TiMnFeReO$_{6}$ [#10]; ML-r²SCAN; hole mass 4.8 m_e
CuAlMgS$_{4}$ [#74], (1 1 0) surface; ML-r2SCAN+rVV10; surface energy 0.62 J/m2
V$_{6}$Pt [#148]; ML-r²SCAN; plasma frequency 3.91 eV
KSr6Ni2Bi3 [R-3], (01-18) surface; ML-r2SCAN+rVV10; work function 2.60 eV
Nd2SiO4Se [Pbcm], Nd and Si on each other's sites, charge: 0; ML-r²SCAN; energy to exchange two nearby atoms 6.20 eV
41.1Ta$_{2}$O$_{5}$–45HfO$_{2}$–14P$_{2}$O$_{5}$ glass (mol%); ML-r2SCAN with HSE06's shift (remark: a learned potential made the glass; this method failed a lab check); predicted Tauc gap 4.91 eV
Sb$_{26}$Bi$_{25}$Se$_{49}$ glass; ML-r2SCAN+rVV10 (remark: a learned potential made the glass); density 6.05 g/cm³
non-crystalline Ni$_{70}$Mo$_{17}$Ti$_{13}$; ML-r²SCAN (remark: a learned potential made the glass); density 8.72 g/cm³